Predictions of a model fitted to DFT for known or invented materials (not calculations)

ML-r2SCAN run on Hf2BO8As in #82 finished: electron effective mass = 1.67 electron masses
ML-r2SCAN run on Al13Cs3S21 in #8 finished: electron effective mass = 0.69 electron masses
ML-r2SCAN+rVV10 run on Cs2K3NaCl6 in C2/m finished: electron effective mass = 0.44 electron masses
ML-r2SCAN+rVV10 run on In2O2IBr in #99 finished: electron effective mass = 0.247 electron masses